Surrogate-model predictions.

We ran ML-DFT-r2SCAN on BaTiCu$_4$ (P4/mmm) and found that its imaginary part of the interband dielectric function at 3 eV is 10.2.
We ran ML-DFT-r2SCAN on V$_4$SiN$_3$ (P6$_3$/mmc) and found that its imaginary part of the interband dielectric function at 3 eV is 10.2.
We ran ML-r2SCAN+rVV10 on NaAg2Sb4 (Imma) and found that its imaginary part of the interband dielectric function at 3 eV is 11.9.
We ran ML-DFT-r2SCAN on Ca$_3$SeAl$_3$Si$_2$ (P-62m) and found that its imaginary part of the interband dielectric function at 3 eV is 16.5.
We ran ML-DFT-r2SCAN on Hf$_2$Nb$_3$InRu$_{10}$ (Pmmn) and found that its imaginary part of the interband dielectric function at 3 eV is 28.1.
We ran ML-DFT-r2SCAN on CrNi$_7$As$_2$ (I4/mmm) and found that its imaginary part of the interband dielectric function at 3 eV is 12.0.
When RhPt$_3$Fe$_4$ (I4/mmm) is calculated with ML-DFT-r2SCAN, the imaginary part of the interband dielectric function at 3 eV is 18.9.
When Sc$_6$PtAs$_2$ (P-62m) is calculated with ML-DFT-r2SCAN, the imaginary part of the interband dielectric function at 3 eV is 9.2.
We ran ML-DFT-r2SCAN on Li$_8$NiPd$_3$Rh$_{20}$ (P6$_3$mc) and found that its imaginary part of the interband dielectric function at 3 eV is 11.6.
We ran ML-DFT-r2SCAN on LaSc4CuRu4 (P63mc) and found that its imaginary part of the interband dielectric function at 3 eV is 16.9.
We ran ML-DFT-r2SCAN on Li$_3$RhAg$_2$ (Cmmm) and found that its imaginary part of the interband dielectric function at 3 eV is 7.71.
We ran ML-DFT-r2SCAN on Sc$_3$Ni$_2$Zn$_9$ (Immm) and found that its imaginary part of the interband dielectric function at 3 eV is 10.3.
We ran ML-DFT-r2SCAN on CrIn2Ir (I-4m2) and found that its imaginary part of the interband dielectric function at 3 eV is 16.4.
We ran ML-DFT-r2SCAN on TaCrMn4 (F-43m) and found that its imaginary part of the interband dielectric function at 3 eV is 20.1.
We ran ML-r2SCAN+rVV10 on YZnSb (P3m1) and found that its imaginary part of the interband dielectric function at 3 eV is 17.4.
When Mo$_3$RuB$_3$ (Cmcm) is calculated with ML-DFT-r2SCAN, the imaginary part of the interband dielectric function at 3 eV is 18.8.
We ran ML-DFT-r2SCAN on BaLa$_2$Al$_2$In$_2$ (R-3m) and found that its imaginary part of the interband dielectric function at 3 eV is 13.1.
When Y$_2$PdZn$_3$ (P4/mmm) is calculated with ML-DFT-r2SCAN, the imaginary part of the interband dielectric function at 3 eV is 9.2.
When La2MgIn3Al4 (P-4m2) is calculated with ML-DFT-r2SCAN, the imaginary part of the interband dielectric function at 3 eV is 18.2.
When Y$_4$Ag$_{15}$Ge (P4/mmm) is calculated with ML-DFT-r2SCAN, the imaginary part of the interband dielectric function at 3 eV is 7.13.
We ran ML-r2SCAN+rVV10 on HfH$_2$Po$_2$ (C2/m) and found that its imaginary part of the interband dielectric function at 3 eV is 7.9.
We ran ML-DFT-r2SCAN on PtRhAg2 (I4/mmm) and found that its imaginary part of the interband dielectric function at 3 eV is 11.1.
When Mg$_2$Pt$_2$Pd (Immm) is calculated with ML-DFT-r2SCAN, the imaginary part of the interband dielectric function at 3 eV is 11.1.
We ran ML-DFT-r2SCAN on Rh$_3$Sn (Pm-3m) and found that its imaginary part of the interband dielectric function at 3 eV is 13.8.
We ran ML-DFT-r2SCAN on In8Pt2Ag (Imm2) and found that its imaginary part of the interband dielectric function at 3 eV is 10.3.
We ran ML-DFT-r2SCAN on Hf$_2$Ti$_3$In$_3$ (Ama2) and found that its imaginary part of the interband dielectric function at 3 eV is 12.7.
We ran ML-r2SCAN+rVV10 on Pu$_2$SnS (R-3m) and found that its imaginary part of the interband dielectric function at 3 eV is 9.3.
We ran ML-DFT-r2SCAN on Al$_4$Mg$_3$Ga (P4/mmm) and found that its imaginary part of the interband dielectric function at 3 eV is 8.0.
When TiCoNiZn (F-43m) is calculated with ML-DFT-r2SCAN, the imaginary part of the interband dielectric function at 3 eV is 19.9.
When Na8RuAg2 (C2/m) is calculated with ML-DFT-r2SCAN, the imaginary part of the interband dielectric function at 3 eV is 4.23.
We ran ML-DFT-r2SCAN on Ag$_4$YAs$_3$ (Pm-3m) and found that its imaginary part of the interband dielectric function at 3 eV is 13.2.
We ran ML-DFT-r2SCAN on Y$_4$Ir$_3$In (R-3m) and found that its imaginary part of the interband dielectric function at 3 eV is 9.8.